Rough figures, taken from calculations and perturbed at random.

At the approximate HSE06 level, the ΔE_m for migration in the (0 0 1) plane for diffusion of interstitial Co in corundum aluminum(III) oxide (R3̄c, rhombohedral, singly positive, unpaired electrons: 2) is 2.98 eV.
With the approximate HSE06 functional, the metastable transition level ε(0/-) measured down from the CBM for a nearest-neighbor N_O–Hᵢ pair in zircon-type hafnium(IV) silicate works out to about 0.01 eV.
The approximate r2SCAN+rVV10 with HSE06 band edges prediction for the band offset CBM(film) − CBM(substrate) of a barium hexafluoronickelate(IV) (112̄0) (R3̄m)/CsCuO(110) (Cmcm) stack is about -1.67 eV.
Here the transition level ε(0/2-) measured from the VBM for a nearest-neighbor Sr_La–Hᵢ pair in rhombohedral perovskite lanthanum aluminium oxide is given by approximate PBE0 as 5.01 eV.
In the case of In for Si in plane 2 (site 2, with 1 Ti and 4 Si as neighbours) at a contact of amorphous Ti0.50Si0.50 on Si, sample 23, the ΔΦ_Bn from approximate r2SCAN (VASP, relaxed, spin orbit: False) is about 0.07 eV.
The band offset CBM(film) − CBM(substrate) obtained with approximate r2SCAN+rVV10 with HSE06 band edges for a molybdenum ditelluride (0001) (P6₃/mmc)/lithium oxide (111) (Fm3̄m) stack is about -4.88 eV.
With the approximate r²SCAN functional, the E_seg (from bulk Ge) for Zn incorporated on Ge or Si sites at the boundary between the Ge layer and the underlying Si(111) (1.95×10¹⁴ per cm²) works out to about 0.12 eV.
Approximate HSE06 E_bind for Ba_Hf× + N_O•• ⇌ (Ba_Hf–N_O)•• (positive means attraction) for a nearest-neighbor Ba_Hf–N_O pair in m-hafnium(IV) oxide (remark: the host may rearrange around Ba_Hf(0)): 2.58 eV.
Approximate r²SCAN | C on O's site next to Sr on Hf's site in monoclinic HfO2 (P21/c) | E_rel (lowest found at r = 4.36 Å, q = -4, zero at the nearest pair) | -1.17 eV
Approximate r²SCAN acceptor ionization energy (0/-) for a nearest-neighbor Be_C–Vac_C pair in carbon (Fd3̄m, cubic): 1.8 eV.
The interfacial segregation energy relative to bulk In₀.₅Ga₀.₅P for the Mn-on-Ga or Mn-on-In substitutional defect at the interface of In₀.₅Ga₀.₅P on (001) GaAs (1.56×10¹⁴ per cm²), according to approximate HSE06, is -0.07 eV.
